ML-r²SCAN+rVV10 with HSE06 band edges predicts that Ce(111) on LaScO3(100) (orthorhombic perovskite structure) has a Schottky barrier to the conduction band of 1.35 eV.
ML-r²SCAN+rVV10 with HSE06 band edges gives a Cu$_3$Au (111) coating on baddeleyite-type ZrO$_2$ (111) a Schottky barrier to the conduction band of 1.46 eV.
ML-r²SCAN+rVV10 with HSE06 band edges predicts that a Ba (110) coating on NaTaO$_3$ (120) has a Schottky barrier to the conduction band of -0.27 eV.
ML-r²SCAN+rVV10 with HSE06 band edges gives a Ni (111) coating on Sr$_2$TiO$_4$ (001) a Schottky barrier to the conduction band of 0.77 eV.